Machine-learning estimates, not calculations

estimated r²SCAN+rVV10 gives hexagonal FeSn(0001) on hexagonal ZrB$_{2}$(11$\bar{2}$0) a work of separation of 4.01 J/m². estimated r²SCAN+rVV10 predicts that rhombohedral Bi$_{2}$Te$_{2}$Se(0001) on cubic BN(111)B has a work of separation of 0.68 J/m². estimated r²SCAN+rVV10 gives β-Mo$_{2}$N(101) on cubic BaZrO$_{3}$(110) (remark: this method failed a lab check: work of separation) a work of separation of 2.05 J/m². estimated r²SCAN+rVV10 predicts that P4/mmm MnPt(001) on P-43m Cu3NbSe4(100) (remark: this method failed a lab check: work of separation) has a work of separation of 1.61 J/m². estimated r²SCAN+rVV10 gives rhombohedral TlBiS$_{2}$(0001) on rhombohedral NaTmS$_{2}$(0001) a work of separation of 0.92 J/m². estimated r²SCAN+rVV10 gives orthorhombic ZnGeN$_{2}$(010) on tetragonal WO$_{3}$(001) a work of separation of 0.9 J/m². estimated r²SCAN+rVV10 predicts that cubic Yb(100) on β-Mg$_{2}$Si(110) (remark: this method failed a lab check: work of separation) has a work of separation of 1.62 J/m². estimated r²SCAN+rVV10 predicts that Pt(001) deposited on ScB$_{2}$(10$\bar{1}$1) (remark: this method has passed no lab check, and failed one on pairs that react) has a work of separation of 4.6 J/m². estimated r²SCAN+rVV10 predicts that antiperovskite Ti$_{3}$AlC(111) on hexagonal Zr(0001) has a work of separation of 4.6 J/m². estimated r²SCAN+rVV10 predicts that rhombohedral Ni$_{3}$C(11$\bar{2}$3) on anti-ThCr2Si2-type La$_{2}$BiO$_{2}$(103) has a work of separation of 1.97 J/m². estimated r²SCAN+rVV10 predicts that P63/mmc NiAs(10-10) on Cmcm TiSi2(021) has a work of separation of 2.19 J/m². estimated r²SCAN+rVV10 predicts that tetragonal VNi$_{3}$(001) on monoclinic TaAs$_{2}$(20$\bar{1}$) has a work of separation of 3.54 J/m². estimated r²SCAN+rVV10 gives orthorhombic Rb$_{2}$Se$_{3}$(010) on orthorhombic SrHfO$_{3}$(010) a work of separation of 0.78 J/m². estimated r²SCAN+rVV10 gives rhombohedral SrCN$_{2}$(01$\bar{1}$2) on tetragonal AgLaOS(001) a work of separation of 0.8 J/m². estimated r²SCAN+rVV10 predicts that cubic Co$_{2}$MnSi(110) on cubic TmAu(110) has a work of separation of 3.02 J/m². estimated r²SCAN+rVV10 gives tetragonal FePt(001) on trigonal IrGe$_{4}$(10$\bar{1}$1) a work of separation of 3.77 J/m². estimated r²SCAN+rVV10 gives P63/mmc Cd(0001) on P-31m PbSb2O6(11-20) (remark: this method failed a lab check: work of separation) a work of separation of 1.05 J/m². estimated r²SCAN+rVV10 gives A15 Nb$_{3}$Au(110) on rhombohedral LaAlO$_{3}$(10$\bar{1}$4) (remark: this method failed a lab check: work of separation) a work of separation of 2.13 J/m². estimated r²SCAN+rVV10 predicts that C2/m NbTe2(20-1) on Cmcm Al2TiO5(010) (remark: this method failed a lab check: work of separation) has a work of separation of 0.37 J/m². estimated r²SCAN+rVV10 gives hexagonal Ru(10$\bar{1}$0) on rhombohedral RbYS$_{2}$(11$\bar{2}$0) (remark: this method failed a lab check: work of separation) a work of separation of 1.72 J/m². estimated r²SCAN+rVV10 predicts that tetragonal CoPt(101) on MoSi2-type TaNi$_{2}$(112) has a work of separation of 4.3 J/m². estimated r²SCAN+rVV10 predicts that rhombohedral LiPb(01$\bar{1}$2) on pyrite-type PdAs$_{2}$(110) has a work of separation of 1.17 J/m². estimated r²SCAN+rVV10 gives Nb(110) on Nb2C(01−12) (anti-CdI2 structure) (remark: this method has passed no lab check, and failed one on pairs that react) a work of separation of 3.69 J/m². estimated r²SCAN+rVV10 gives cubic CsH(100) on rhombohedral SrNiF$_{6}$(11$\bar{2}$0) a work of separation of 1.12 J/m². estimated r²SCAN+rVV10 predicts that orthorhombic SrCaSn(100) on cubic MgTe$_{2}$(100) has a work of separation of 1.97 J/m². estimated r²SCAN+rVV10 predicts that cubic TiN(100) on monoclinic CuAl(11$\bar{2}$) has a work of separation of 1.43 J/m². estimated r²SCAN+rVV10 gives cubic Cs$_{2}$SnCl$_{6}$(111) on trigonal SnS$_{2}$(0001) a work of separation of 0.24 J/m². estimated r²SCAN+rVV10 predicts that cubic Fe(111) on cubic Li$_{2}$S(111) (remark: this method failed a lab check: work of separation) has a work of separation of 1.57 J/m². estimated r²SCAN+rVV10 gives RuAl(110) deposited on Si-terminated Mo$_{5}$Si$_{3}$(110) (remark: this method has passed no lab check, and failed one on pairs that react) a work of separation of 3.96 J/m². estimated r²SCAN+rVV10 predicts that P4/mbm V3B2(100) on P63/mmc Re(10-10) has a work of separation of 5.58 J/m². estimated r²SCAN+rVV10 gives Ir(001) deposited on C-terminated Ti$_{3}$AlC(111) (remark: this method has passed no lab check, and failed one on pairs that react) a work of separation of 5.69 J/m². estimated r²SCAN+rVV10 gives cubic LiCl(100) on orthorhombic Y$_{3}$TaO$_{7}$(010) a work of separation of 0.7 J/m².